Surrogate-model predictions

With ML-predicted DFT-HSE06, we obtain for a Naᵢ-Crᵢ pair in diamond cubic Si (remark: shallow levels aren't counted) a (2+/+) double donor level below the conduction band of 0.48 eV.

Calculations on an Y_Zr-Cd_Hf pair in ordered Hf₀.₅Zr₀.₅O₂ [Pc] (modeled as an ordered alloy) with surrogate DFT-HSE06 yield a binding energy of the complex (Fermi level in the middle of the gap, isolated defects minus complex) of -0.22 eV.

Calculations on a Ti_Hf-Na_Hf pair in monoclinic HfO₂ [P2₁/c] with ML-predicted DFT-HSE06 yield a binding energy of the complex (Na_Hf× + Ti_Hf× ⇌ (Na_Hf–Ti_Hf)×, isolated defects minus complex) of 0.48 eV.

Calculations on a Na_Zr-Ba_Zr pair in m-ZrO₂ with ML-estimated DFT-HSE06 (remark: shallow levels aren't counted) yield a (-/3-) transition level below the conduction band of 3.36 eV.

Calculations on a B_Ga-B_Ga pair in wurtzite GaN with ML-DFT-HSE06 (remark: shallow levels aren't counted) yield a (+/0) donor level below the conduction band of 2.6 eV.

With estimated DFT-HSE06, we obtain for a Cu_C-As_C pair in 4H-SiC (remark: shallow levels aren't counted) a (2+/+) double donor level above the valence band of 0.26 eV.

Calculations on a Nb_Sn-Na_Sn pair in rutile SnO₂ [P4₂/mnm] with surrogate DFT-HSE06 yield a binding energy of the complex (Na_Sn′′ + Nb_Sn• ⇌ (Na_Sn–Nb_Sn)′, isolated defects minus complex) of 1.62 eV.

Calculations on Se on N's site next to Te on N's site in wurtzite AlN [P63mc] with ML-predicted DFT-HSE06 yield a binding energy of the complex (neutral defects, isolated defects minus complex) of 0.62 eV.

With ML-DFT-HSE06, we obtain for a Niᵢ-Hf_Ga pair in zincblende GaAs a binding energy of the complex (Hf_Ga• + Niᵢ× ⇌ (Hf_Ga–Niᵢ)•, isolated defects minus complex) of 0.14 eV.

With ML-DFT-HSE06, we obtain for Ge on In's site next to O on As's site in CuAu-I ordered InGaAs2 [P-4m2] (an ordered alloy) a binding energy of the complex (Fermi level in the middle of the gap, isolated defects minus complex) of -0.25 eV.

Calculations on a Coᵢ-Cu_Hf pair in hafnon (HfSiO₄) with estimated DFT-HSE06 (remark: shallow levels aren't counted) yield a (-/2-) double acceptor level above the valence band of 4.35 eV.

Calculations on interstitial C diffusion in rutile GeO₂ (charge state +2) with surrogate DFT-r2SCAN yield a migration barrier of 1.53 eV.